| Compound | Symmetry | System | Theory | Result |
|---|---|---|---|---|
| Ag2HgSiS4 | Pmn21 | at 300 K | ML-r2SCAN | isotopically pure lattice thermal conductivity 0.42 W m-1 K-1 |
| trigonal V₂BaGeO₈ | P-3 | absolute temperature 300 K | ML-r2SCAN | isotopically pure lattice thermal conductivity 2.18 W m-1 K-1 |
| Na4LuTlGeF12 | Pm | at 300 K | ML-r2SCAN | isotopically pure lattice thermal conductivity 0.74 W m-1 K-1 |
| tetragonal SnMgAg₂S₄ | I-42m | - | ML-r2SCAN+rVV10 | r2SCAN-BTE orientationally averaged lattice thermal conductivity at 300 K in the isotopically pure limit 0.90 W m-1 K-1 |
| trigonal Ti₂Al₂PbO₈ | P-3 | absolute temperature 300 K | ML-r2SCAN | isotopically pure lattice thermal conductivity 2.68 W m-1 K-1 |
| trigonal Cu₂TlSbSe₄ | P3₁21 | temperature: 300 | ML-r2SCAN | r2SCAN-BTE orientationally averaged lattice thermal conductivity at 300 K in the isotopically pure limit 0.49 W m-1 K-1 |
| triclinic BiSBr | P1 | temperature: 300 | ML-r2SCAN+rVV10 | r2SCAN-BTE orientationally averaged lattice thermal conductivity at 300 K in the isotopically pure limit 0.87 W m-1 K-1 |
| monoclinic GaBa₃N₃ | P2₁/c | temperature: 300 | ML-r2SCAN | r2SCAN-BTE orientationally averaged lattice thermal conductivity at 300 K in the isotopically pure limit 1.15 W m-1 K-1 |
| triclinic Mo₂Si₃As₃SeS₃ | P-1 | - | ML-r2SCAN | r2SCAN-BTE orientationally averaged lattice thermal conductivity at 300 K in the isotopically pure limit 30.0 W m-1 K-1 |
| cubic Sn₃C₄O₁₂ | I-43d | temperature: 300 | ML-r2SCAN | r2SCAN-BTE orientationally averaged lattice thermal conductivity at 300 K in the isotopically pure limit 0.65 W m-1 K-1 |
| monoclinic Mg₃S₂Se | Cc | absolute temperature 300 K | ML-r2SCAN+rVV10 | isotopically pure lattice thermal conductivity 13.6 W m-1 K-1 |
| rhombohedral Pb₃SiTe₃Se | R3m | temperature: 300 | ML-r2SCAN+rVV10 | r2SCAN-BTE orientationally averaged lattice thermal conductivity at 300 K in the isotopically pure limit 0.85 W m-1 K-1 |
| monoclinic Al₂Te₂S | C2 | absolute temperature 300 K | ML-r2SCAN+rVV10 | isotopically pure lattice thermal conductivity 5.3 W m-1 K-1 |
| orthorhombic ordered Al₀.₈In₁.₂Se₅ | Cmc2₁ | absolute temperature 300 K | ML-r2SCAN+rVV10 | isotopically pure lattice thermal conductivity 0.84 W m-1 K-1 |
| orthorhombic In₆AsP₅ | C222 | absolute temperature 300 K | ML-r2SCAN+rVV10 | isotopically pure lattice thermal conductivity 38 W m-1 K-1 |
| monoclinic C₆H₈N₄O₂ | P2₁/c | absolute temperature 300 K | ML-r2SCAN+rVV10 | isotopically pure lattice thermal conductivity 2.57 W m-1 K-1 |